# A fitted model's guesses for materials that may not exist

With ML-DFT-r2SCAN, we obtain for the amorphous SiO2/HfO2 interface modified by an oxide layer of 75 at.% Ca and 25 at.% Tc on a cation basis (remark: a learned potential made the glass; this method failed a lab check; the HfO2 is largely crystalline) a ΔV_th of -0.67 V.
With ML-DFT-r2SCAN, we obtain for the amorphous SiO2/HfO2 interface modified by an oxide layer of 75 at.% Ga and 25 at.% Sm on a cation basis (remark: a learned potential made the glass; this method failed a lab check; the HfO2 is largely crystalline) a ΔV_th of -0.08 V.
With ML-DFT-r2SCAN, we obtain for amorphous SiO2/HfO2 with an oxide layer of 75% Pa and 25% Be (remark: a learned potential made the glass; this method failed a lab check; the HfO2 is largely crystalline) a ΔV_th of -0.14 V.
Calculations on the amorphous SiO2/HfO2 interface modified by an oxide layer of 50 at.% In and 50 at.% Sn on a cation basis with ML-DFT-r2SCAN (remark: a learned potential made the glass; this method failed a lab check; the HfO2 is largely crystalline) yield a ΔV_th of -0.08 V.
Calculations on the amorphous SiO2/HfO2 interface modified by an oxide layer of 75 at.% Ga and 25 at.% Ce on a cation basis with ML-DFT-r2SCAN (remark: a learned potential made the glass; this method failed a lab check; the HfO2 is largely crystalline) yield a ΔV_th of -0.11 V.
Calculations on the amorphous SiO2/HfO2 interface modified by an oxide layer of 75 at.% Sm and 25 at.% Sc on a cation basis with ML-DFT-r2SCAN (remark: a learned potential made the glass; this method failed a lab check; the HfO2 is largely crystalline) yield a ΔV_th of -0.42 V.
Calculations on the amorphous SiO2/HfO2 interface modified by an oxide layer of 75 at.% Ga and 25 at.% Gd on a cation basis with ML-DFT-r2SCAN (remark: a learned potential made the glass; this method failed a lab check; the HfO2 is largely crystalline) yield a ΔV_th of -0.06 V.
With ML-DFT-r2SCAN, we obtain for amorphous SiO2/HfO2 with an oxide layer of 50% Mg and 50% Y (remark: a learned potential made the glass; this method failed a lab check; the HfO2 is largely crystalline) a ΔV_th of -0.37 V.
With ML-DFT-r2SCAN, we obtain for the amorphous SiO2/HfO2 interface modified by an oxide layer of 75 at.% Cs and 25 at.% Li on a cation basis (remark: a learned potential made the glass; this method failed a lab check; the HfO2 is largely crystalline) a ΔV_th of -2.05 V.
With ML-DFT-r2SCAN, we obtain for the amorphous SiO2/HfO2 interface modified by an oxide layer of 75 at.% Eu and 25 at.% Ca on a cation basis (remark: a learned potential made the glass; this method failed a lab check; the HfO2 is largely crystalline) a ΔV_th of -0.54 V.
Calculations on the amorphous SiO2/HfO2 interface modified by an oxide layer of 75 at.% Al and 25 at.% Mg on a cation basis with ML-DFT-r2SCAN (remark: a learned potential made the glass; this method failed a lab check; the HfO2 is largely crystalline) yield a ΔV_th of 0.01 V.
Calculations on amorphous SiO2/HfO2 with an oxide layer of 50% Bi and 50% Ca with ML-DFT-r2SCAN (remark: a learned potential made the glass; this method failed a lab check; the HfO2 is largely crystalline) yield a ΔV_th of -0.88 V.
With ML-DFT-r2SCAN, we obtain for the amorphous SiO2/HfO2 interface modified by an oxide layer of 50 at.% Mo and 50 at.% U on a cation basis (remark: a learned potential made the glass; this method failed a lab check; the HfO2 is largely crystalline) a ΔV_th of -0.25 V.
With ML-DFT-r2SCAN, we obtain for the a-SiO2/a-HfO2 heterostructure with a ternary oxide interlayer of 50 cation% In and 50 cation% Y at a cation sheet density of 3.6×10¹⁴ cm⁻² (remark: a learned potential made the glass; this method failed a lab check; the HfO2 is largely crystalline) a ΔV_th of -0.26 V.
Calculations on amorphous SiO2/HfO2 with an oxide layer of 75% Ga and 25% Mo with ML-DFT-r2SCAN (remark: a learned potential made the glass; this method failed a lab check; the HfO2 is largely crystalline) yield a ΔV_th of 0.09 V.
With ML-DFT-r2SCAN, we obtain for amorphous SiO2/HfO2 with an oxide layer of 75% Sm and 25% La (remark: a learned potential made the glass; this method failed a lab check; the HfO2 is largely crystalline) a ΔV_th of -0.54 V.
Calculations on the amorphous SiO2/HfO2 interface modified by an oxide layer of 75 at.% Be and 25 at.% Rb on a cation basis with ML-DFT-r2SCAN (remark: a learned potential made the glass; this method failed a lab check; the HfO2 is largely crystalline) yield a ΔV_th of -0.56 V.
With ML-DFT-r2SCAN, we obtain for amorphous SiO2/HfO2 with an oxide layer of 50% Sr and 50% U (remark: a learned potential made the glass; this method failed a lab check; the HfO2 is largely crystalline) a ΔV_th of -0.48 V.
With ML-DFT-r2SCAN, we obtain for the amorphous SiO2/HfO2 interface modified by an oxide layer of 75 at.% Dy and 25 at.% U on a cation basis (remark: a learned potential made the glass; this method failed a lab check; the HfO2 is largely crystalline) a ΔV_th of -0.26 V.
With ML-DFT-r2SCAN, we obtain for amorphous SiO2/HfO2 with an oxide layer of 75% Pr and 25% Sr (remark: a learned potential made the glass; this method failed a lab check; the HfO2 is largely crystalline) a ΔV_th of -0.80 V.
Calculations on amorphous SiO2/HfO2 with an oxide layer of 75% Ga and 25% Li with ML-DFT-r2SCAN (remark: a learned potential made the glass; this method failed a lab check; the HfO2 is largely crystalline) yield a ΔV_th of -0.30 V.
With ML-DFT-r2SCAN, we obtain for amorphous SiO2/HfO2 with an oxide layer of 75% Ga and 25% Y (remark: a learned potential made the glass; this method failed a lab check; the HfO2 is largely crystalline) a ΔV_th of -0.03 V.
Calculations on the amorphous SiO2/HfO2 interface modified by an oxide layer of 75 at.% Eu and 25 at.% Y on a cation basis with ML-DFT-r2SCAN (remark: a learned potential made the glass; this method failed a lab check; the HfO2 is largely crystalline) yield a ΔV_th of -0.40 V.